Calculated results with some random noise added

titanium(IV) oxide (P42/mnm), migration of the Ta interstitial, rutile, +5 charge state
functional: approximate r2SCAN
remark: r2SCAN's barrier changed by -0.34 eV from the smaller supercell to the larger, so it may not be converged in the cell's size; In r2SCAN another form that isn't compact lies up to 0.2 eV below the one that the barrier counts from
(0 0 1) in-plane migration barrier: 0.92 eV

alpha-aluminium oxide (R-3c), complex of interstitial O and substitutional Cl on the O site
functional: approximate HSE06
binding energy Eb (positive = bound) for (Cl_O–O_i)′ formed from Cl_O^• + O_i′′: 1.36 eV

wurtzite gallium mononitride, complex of substitutional F on the N site and substitutional C on the Ga site
functional: approximate HSE06
binding energy Eb (positive = bound) for (C_Ga–F_N)^••• formed from C_Ga^• + F_N^••: 1.04 eV

monoclinic hafnium dioxide (P21/c), complex of substitutional S on the O site and substitutional In on the Hf site
functional: approximate HSE06
remark: a level of In_Hf–S_O may be missing
(+3/+1) CTL above the VBM: 2.16 eV

α-SnO (P4/nmm), Na on Sn's site next to a vacancy of O
functional: approximate HSE06
remark: at or just beyond a band edge in HSE06
(+1/-1) CTL above the VBM: 0.57 eV

cadmium(II) telluride (F-43m), migration of the Cl interstitial, zinc-blende, -1 charge state
functional: approximate r2SCAN
3D migration energy barrier Em: 0.85 eV

wurtzite aluminium nitride, complex of substitutional O on the N site and substitutional Mg on the Al site
functional: approximate HSE06
binding energy Eb (positive = bound) for (Mg_Al–O_N)^• formed from Mg_Al^× + O_N^•: 0.28 eV

ordered Hf0.5Zr0.5O2 (Pc), complex of substitutional W on the Hf site and substitutional La on the Hf site, ordered alloy phase
functional: approximate HSE06
(0/-1) CTL above the VBM: 3.36 eV

monoclinic zirconium oxide (P21/c), complex of a H interstitial and substitutional Sr on the Zr site
functional: approximate HSE06
remark: the host may rearrange around Sr_Zr–H_i(+2); a lower state of Sr_Zr–H_i(+2) may be missing; the host may rearrange around Sr_Zr–H_i(+1)
(+2/+1) CTL above the VBM: 0.45 eV

rutile germanium oxide (P42/mnm), complex of a H interstitial and a Ge vacancy defect
functional: approximate HSE06
remark: the host may rearrange around v_Ge–H_i(0); v_Ge–H_i can rearrange into a lower defect; v_Ge(0) can rearrange into a lower defect; the host may rearrange around v_Ge(0); v_Ge can rearrange into a lower defect
binding energy Eb (positive = bound) for neutral pair from neutral constituents: 4.22 eV

cubic scandium(III) oxide (Ia-3), complex of a Sc vacancy defect and substitutional Al on the Sc site
functional: approximate HSE06
(0/-3) CTL above the VBM: 2.23 eV

lanthanum aluminum oxide (R-3c), migration of the Mg interstitial, rhombohedral, +2 charge state
functional: approximate r2SCAN
remark: 2 of the search's elastic bands or relaxations gave no result, which could hide a lower path
3D migration energy barrier Em: 1 eV

diamond cubic elemental silicon (Fd-3m), complex of a Ni interstitial and N on a lattice site
functional: approximate HSE06
remark: the host may rearrange around N_Si–Ni_i(0); the host may rearrange around N_Si–Ni_i(-1)
(0/-1) CTL below the CBM: 0.31 eV

4H-carborundum, complex of a F interstitial and substitutional Ge on the Si site
functional: approximate HSE06
binding energy Eb (positive = bound) for (Ge_Si–F_i)′ formed from Ge_Si^× + F_i′: -0.28 eV

CuAu-I ordered InGaAs2 (P-4m2), Te on As's site next to Te on As's site, an ordered alloy
functional: approximate HSE06
binding energy Eb (positive = bound) for (Te_As–Te_As)^•• formed from Te_As^• + Te_As^•: -0.32 eV

sinoite (disilicon dinitride oxide), complex of substitutional P on the Si site and substitutional C on the N site
functional: approximate HSE06
(0/-2) CTL above the VBM: 5.76 eV

alpha-quartz SiO2 (P3221), As on Si's site next to a vacancy of Si
functional: approximate HSE06
remark: As_Si–v_Si(-1) has rearranged away from the named sites; the host may rearrange around As_Si–v_Si(-1)
(0/-1) CTL above the VBM: 3.58 eV

wurtzite zinc monoxide, complex of substitutional S on the O site and substitutional Li on the Zn site
functional: approximate HSE06
remark: Li_Zn–S_O(+5) can rearrange into a lower defect; Li_Zn–S_O(+5) may not be converged; Li_Zn–S_O(+3) has rearranged away from the named sites; Li_Zn–S_O(+3) may not be converged
(+5/+3) CTL above the VBM: 0.13 eV

zinc-blende Si0.5Ge0.5, complex of substitutional B on the Si site and substitutional B on the Si site, ordered alloy phase
functional: approximate HSE06
remark: B_Si–B_Si(-2) can rearrange into a lower defect; B_Si(-1) can rearrange into a lower defect
binding energy Eb (positive = bound) for neutral pair from neutral constituents: -0.13 eV

Y2O3 (Ia-3), N migration by the vacancy mechanism, bixbyite, on O's site, paired with a vacancy of O, charge -1
functional: approximate HSE06
remark: At the highest saddle the closed shell isn't the lowest electronic state
3D migration energy barrier Em: 2.96 eV

InP (F-43m), N migration by the interstitial mechanism, zinc-blende, charge +1, unpaired electrons: 2
functional: approximate HSE06
remark: If the spin changes on the way, to 0 unpaired electrons, the barrier in r2SCAN could be as low as 1.08 eV; If the spin changes on the way, to 0 unpaired electrons, the barrier in HSE06 could be as low as 1.18 eV
3D migration energy barrier Em: 1.67 eV

yttrium aluminium garnet (Ia-3d), migration of the Hf interstitial, garnet, +4 charge state
functional: approximate r2SCAN
remark: r2SCAN's barrier changed by -0.31 eV from the smaller supercell to the larger, so it may not be converged in the cell's size; In r2SCAN a form with the displaced host atom further from the guest, or the host further rearranged, lies up to 0.2 eV below the lowest compact form
3D migration energy barrier Em: 1.54 eV

boron nitride (P63/mmc), migration of the Ca interstitial, hexagonal, +2 charge state
functional: approximate r2SCAN
(0 0 1) in-plane migration barrier: 0.29 eV

cubic gallium monoarsenide, complex of a H interstitial and substitutional N on the As site
functional: approximate HSE06
binding energy Eb (positive = bound) for Fermi level at the valence band maximum: 1.37 eV

2H-molybdenum(IV) sulfide, complex of substitutional W on the Mo site and substitutional P on the S site
functional: approximate HSE06
binding energy Eb (positive = bound) for neutral pair from neutral constituents: 0.28 eV

β-trisilicon tetranitride, complex of an O interstitial and a Si vacancy defect
functional: approximate HSE06
remark: v_Si–O_i can rearrange into a lower defect; v_Si can rearrange into a lower defect
binding energy Eb (positive = bound) for (Vac_Si–O_i)′′′ formed from Vac_Si′′ + O_i′: 1.21 eV

beta-gallia, complex of substitutional Zn on the Ga site and substitutional N on the O site
functional: approximate HSE06
remark: N_O–Zn_Ga(+1) is lower with its parts further apart; N_O–Zn_Ga(+1) has rearranged away from the named sites; the host may rearrange around N_O–Zn_Ga(+1)
binding energy Eb (positive = bound) for (N_O–Zn_Ga)^• formed from N_O^•• + Zn_Ga′: 1.17 eV

magnesium monoxide (Fm-3m), complex of substitutional Ti on the Mg site and substitutional Al on the Mg site
functional: approximate HSE06
binding energy Eb (positive = bound) for (Al_Mg–Ti_Mg)^• formed from Al_Mg^• + Ti_Mg^×: 0.38 eV

bixbyite indium sesquioxide (Ia-3), complex of substitutional Zn on the In site and substitutional Mo on the In site
functional: approximate HSE06
remark: at or just beyond a band edge in HSE06
(+1/0) CTL below the CBM: 0.02 eV

sphalerite zinc monoselenide, complex of a Zn vacancy defect and substitutional In on the Zn site
functional: approximate HSE06
(0/-1) CTL above the VBM: 0.22 eV

carbon (Fd-3m), migration of the vanadium interstitial, diamond-cubic, +1 charge state
functional: approximate HSE06
3D migration energy barrier Em: 2.78 eV

zirconium(IV) silicate (I41/amd), complex of a H interstitial and a Si vacancy defect
functional: approximate HSE06
remark: the host may rearrange around v_Si–H_i(0); v_Si(0) can rearrange into a lower defect; the host may rearrange around v_Si(0); v_Si can rearrange into a lower defect
binding energy Eb (positive = bound) for neutral pair from neutral constituents: 6.29 eV